Estimated by a model fitted to DFT

Crystal, Theory, Remark, Work of separation W_sep [J/m²]
F-43m GaN(111)A on P-3m1 MgO2H2(0001), estimated r²SCAN+rVV10, -, 0.51
film of orthorhombic HfGe2(021) on orthorhombic BaPd(111), estimated r²SCAN+rVV10, -, 1.77
film of hexagonal MoP(0001) on hexagonal YCu5(10-10), estimated r²SCAN+rVV10, -, 3.48
film of hexagonal Sc2O2S(0001) on cubic PbF2(111), estimated r²SCAN+rVV10, -, 0.7
film of cubic NbRh3(100) on orthorhombic Bi2GeO5(100), estimated r²SCAN+rVV10, this method failed a lab check: work of separation, 3.01
Be(0001) on SrMoO3(110) (cubic perovskite structure), estimated r²SCAN+rVV10, "this method has passed no lab check, and failed one on pairs that react", 2.15
film of monoclinic SrAl4O7(001) on cubic RbCaF3(110), estimated r²SCAN+rVV10, -, 1.97
film of hexagonal MoP(0001) on orthorhombic YSi(111), estimated r²SCAN+rVV10, -, 3.72
film of cubic V3Sb(111) on cubic Cs2PtCl6(111), estimated r²SCAN+rVV10, this method failed a lab check: work of separation, 1.56
film of tetragonal AgLaOS(102) on orthorhombic BaNb2O6(021), estimated r²SCAN+rVV10, -, 0.7
I4/mcm KInTe2(110) on I4mm Pb2ZrTiO6(100) [perovskite (110)], estimated r²SCAN+rVV10, -, 0.7
R-3 MgPdF6(0001) on P21/m TiS3(001), estimated r²SCAN+rVV10, -, 0.42
film of hexagonal YCu5(10-10) on orthorhombic BaPd(111), estimated r²SCAN+rVV10, -, 2.04
P21/m ZrTe3(10-1) on F-43m AlSb(110), estimated r²SCAN+rVV10, this method failed a lab check: work of separation, 0.8
Na(110) on PtSi(111) (MnP structure), estimated r²SCAN+rVV10, "this method has passed no lab check, and failed one on pairs that react", 1.66
TiN(001)/CaMoO4(112) (scheelite structure) interface, estimated r²SCAN+rVV10, this method failed a lab check: a work of adhesion's change between two substrates, 0.83